Estimates for ideal, clean interfaces

Formula  Functional  Remark  Work of separation [J m⁻²]
P-6m2 LiPd(10-10) on Fm-3m K2SnCl6(111)  estimated r2SCAN+rVV10  this method failed a lab check: work of separation  1.45
ZnCN2(110) (I-42d) grown on Mg3Nb6O11(0001) (P-3m1)  estimated r2SCAN+rVV10  -  1.25
YSF(0001) (P63/mmc) grown on MgCl2(0001) (P-3m1)  estimated r2SCAN+rVV10  -  0.19
Fm-3m PmPo(100) on Fddd TiGe2(111)  estimated r2SCAN+rVV10  -  1.17
TiSi2(021) (Cmcm) grown on Y3TaO7(100) (C2221)  estimated r2SCAN+rVV10  this method failed a lab check: work of separation  1.33
Pd(110) (Fm-3m) grown on PdGa(110) (P213)  estimated r2SCAN+rVV10  -  4.22
NbTe2(20-1) (C2/m) grown on NdGa2(0001) (P6/mmm)  estimated r2SCAN+rVV10  -  1.73
Li3P(10-10) (P63/mmc) grown on Li2CeP2(10-11) (P-3m1)  estimated r2SCAN+rVV10  -  0.88
Cu3Al(021) (Pmmn) grown on W(110) (Im-3m)  estimated r2SCAN+rVV10  -  3.94
P63/mmc BaAgP(0001) on I4/mmm Pr2O2Te(101)  estimated r2SCAN+rVV10  -  0.92
SrMg(100) (Pm-3m) grown on BaTiO3(100) (P4mm)  estimated r2SCAN+rVV10  this method failed a lab check: work of separation  2.77
Ti(10-10) (P63/mmc) grown on FeAl3Si2(100) (Pbcn)  estimated r2SCAN+rVV10  -  3.94
P63/mmc Zr2N2S(0001) on P42/mnm SnO2(101)  estimated r2SCAN+rVV10  -  1.35
ScAl3(110) (Pm-3m) grown on SnSe(010) (Cmcm)  estimated r2SCAN+rVV10  this method failed a lab check: work of separation  1.11
ZrIr3(110) (Pm-3m) grown on AlGaN2(100) (Pmc21) [wurtzite (11-20)]  estimated r2SCAN+rVV10  this method failed a lab check: work of separation  2.76
I4/mcm Ir3Si(001) on Pm-3n Nb3Sn(100)  estimated r2SCAN+rVV10  -  5.35